Estimates from a network trained on simulations for real and hypothetical materials

| Compound | Symmetry | Functional | Remark | Result |
|---|---|---|---|---|
| Hf0.9Ca0.1O1.9/WSe2 monolayer interface | - | ML-r²SCAN with hybrid band edges | a learned potential made the glass; this method failed a lab check | electron barrier 1.84 eV |
| Fr2CrH5 | P4/mmm | ML-r²SCAN+rVV10 | - | bulk modulus 18.6 GPa |
| Np2H2TeS | No. 164 | ML-HSE | - | estimated band gap 1.37 eV |
| Ba2GaGeAs | No. 11 | ML-r²SCAN+rVV10 | - | formation energy -0.88 eV/atom |